{"compound": "AgZn2GaS4", "space_group": "I-42m, #121", "method": "ML-r²SCAN", "total IR intensity [km/mol]": 2277}
{"compound": "Li2Ga3SbO8", "space_group": "R-3m, #166", "method": "ML-r²SCAN", "elastic stiffness C13 [GPa]": 65}